This document contains no calculations or measurements, only machine-learned estimates of what each named method would give. Some random noise has been added.

Method: ML-estimated HSE06; property: pair binding energy (energy of the isolated neutral defects minus that of the neutral pair); structure: a single O vacancy next to Co on the Hf sublattice in Hf0.5Zr0.5O2 in hafnia's polar orthorhombic form, with Hf and Zr in alternate (001) planes; value: 4.08 eV.
Within ML-estimated r2SCAN, the segregation energy for an extra N atom between lattice sites at the junction of amorphous Ta0.8Zr0.2O2.4 and SiGe3(001) (remark: an idealized interface; a learned potential made the glass) comes to -1.81 eV.
Our ML-estimated r2SCAN+rVV10 estimate of the interfacial work of separation for Sn(100) on scheelite-type HfGeO4(001) with an amount of F equivalent to 1.30 ML where the two meet (remark: this method failed a lab check: a work of adhesion's change between two substrates) is about 0.7 J/m2.
The dopant segregation energy (positive if the dopant prefers the semiconductor interior to every interface site) for the Zn_Si substitutional defect at the plane of contact between Ta2C and Si(001) (remark: an idealized interface), according to ML-estimated r2SCAN, is -1.96 eV.
ML-estimated HSE06 defect-pair binding energy for the nearest-neighbour pair of the Bi-on-N substitution and Y substituting for B in BN (P63/mmc) (remark: all defects neutral): 2.32 eV.
The defect binding energy (pair and separate parts all uncharged, positive means bound) that ML-estimated HSE06 assigns to an extra Au atom between lattice sites adjacent to the Be-on-Ge substitution in SiGe is 1.7 eV.
When a complex of one P atom in place of a host O atom and the S-on-O substitution at nearest-neighbour separation in α-quartz SiO2 is treated with ML-estimated HSE06, the pair binding energy (neutral charge states, negative if unbound) is about 0.2 eV.
Within ML-estimated r2SCAN, the segregation energy (negative when the best interface site is more stable than a site inside the semiconductor) for Bi on a host lattice site where Tl (hcp) meets Si(001) (remark: an idealized interface) comes to -1.9 eV.
